Approximate values: calculated results with some random noise added.

The work of interfacial separation per unit area obtained with approximate r2SCAN+rVV10 for the Ru(0001)–CaZrO$_{3}$(001) interface (remark: this method failed a lab check: a work of adhesion's change between two substrates) is 1.48 J m⁻².
Estimated p-type Schottky barrier for Si(001) covered by NbIr (remark: this method failed its lab check) (approximate r2SCAN with HSE06 band edges): about 0.46 eV.
For a defect pair of a C dopant on a Si site and a Sb dopant on a Si site (CSi–SbSi) in zinc blende Si$_{0.5}$Ge$_{0.5}$ (an ordered alloy) (remark: C_Si–Sb_Si(+1) can rearrange into a lower defect; C_Si(0) can rearrange into a lower defect), we find the approximate HSE06 binding energy of the complex for E$_{F}$ at midgap (positive if bound) to be -0.2 eV.
Result for a defect pair of a Ta dopant on a Zr site and a native O interstitial (Ta$_{\mathrm{Zr}}$–O$_{\mathrm{i}}$) in monoclinic ZrO$_{2}$, approximate PBE0 level, binding energy of the complex for Ta$_{\mathrm{Zr}}^{•}$ + O$_{\mathrm{i}}^{•}$ ⇌ (Ta$_{\mathrm{Zr}}$-O$_{\mathrm{i}}$)$^{••}$ (positive if bound): -0.3 eV.
System: the junction between Al$_{0.75}$In$_{0.25}$N and Ga$_{0.625}$In$_{0.375}$N grown on ZnO(0001) (remark: this method failed a lab check: barrier for holes); functional: approximate HSE06 + SOC; valence band discontinuity ΔE$_{v}$ (positive if higher in In$_{0.25}$Al$_{0.75}$N): about -0.7 eV.
In approximate r²SCAN, the (1-/2-) thermodynamic transition level above the valence band edge associated with Au on Si's site next to interstitial Li in diamond cubic Si (Fd-3m) is about 0.71 eV.
This section concerns a defect pair of a F dopant on an O site and interstitial H (F$_{\mathrm{O}}$–H$_{\mathrm{i}}$) in m-HfO$_{2}$, whose metastable (1-/2-) thermodynamic transition level below the conduction band edge in approximate HSE06 is 0.3 eV.
System: the junction between Ga$_{0.25}$Al$_{0.75}$N and Ga$_{0.5625}$Al$_{0.4375}$N grown on GaN(0001); functional: approximate HSE06 + SOC; conduction band discontinuity ΔE$_{c}$ (positive if higher in Al$_{0.4375}$Ga$_{0.5625}$N): about -0.5 eV.
With approximate HSE06, the donor ionization energy (1+/0) for a defect pair of an Al dopant on a Mg site and a Sc dopant on a Mg site (AlMg–ScMg) in rock salt MgO (remark: at or just beyond a band edge in HSE06) is -0.3 eV.
The approximate r2SCAN+rVV10 with HSE06 band edges data give the valence band discontinuity ΔE$_{v}$ (positive if higher in PtS$_{2}$) for a PtTe$_{2}$/PtS$_{2}$ van der Waals heterostructure (remark: this method failed a lab check: barrier for holes) as -2.03 eV.
Approximate r²SCAN energy of segregation from the silicon interior to the interface for the Ge/Si(001) heterojunction with Tl on an interfacial Ge or Si site (1.69×10¹⁴ per cm²): -0.5 eV.
Density functional theory with approximate r²SCAN puts the energy of the highest saddle point for an impurity jump for O-vacancy-assisted migration of O-site Cl in zircon-type HfSiO$_{4}$ (I4$_{1}$/amd, q=+3) at about 3.5 eV.
For Al replacing Ga or In at the interface of In$_{0.25}$Ga$_{0.75}$As grown on GaAs(001) (0.78×10¹⁴ per cm²), the approximate r²SCAN change in the band offsets of In$_{0.25}$Ga$_{0.75}$As relative to GaAs is -0.01 eV.
